{"formula": "K2SiO3", "sg": "Cmcm, No. 63", "xc": "ML-HSE06 hybrid DFT", "optical permittivity ε_opt": 2.42}
{"formula": "cubic SrTl(110)/hexagonal cadmium sulfide (10-10) interface", "xc": "ML-r²SCAN+rVV10 with HSE06 band edges", "remark": "this method failed a lab check", "Schottky barrier height for electrons [eV]": 0.01}
{"formula": "Mg2GaAsN4", "sg": "Pmn21, No. 31", "xc": "ML-r2SCAN meta-GGA", "remark": "without LO-TO splitting", "highest-frequency Γ mode without LO–TO splitting [cm^-1]": 797}
{"formula": "film of cubic sodium telluride (111) on tin selenide (100) [Pnma]", "xc": "ML-r²SCAN+rVV10", "remark": "this method failed a lab check", "ideal work of separation [J/m^2]": 0.36}
{"formula": "GeC", "sg": "Pm-3m", "xc": "ML-r2SCAN meta-GGA", "shear elastic modulus [GPa]": 127}
{"formula": "Tl3PbAl7O13", "sg": "R3c", "xc": "ML-r2SCAN meta-GGA", "predicted VBM–CBM gap [eV]": 3.70}
{"formula": "La28.8Bi11.2O60 glass", "xc": "ML-r²SCAN+rVV10", "remark": "a learned potential made the glass", "ΔE_form [eV per atom]": -2.99}
{"formula": "F-43m BP(111)B on P-3m1 SnS2(0001)", "xc": "ML-r²SCAN+rVV10 with HSE06 band edges", "valence band offset E_v(BP) − E_v(SnS2) [eV]": 1.15}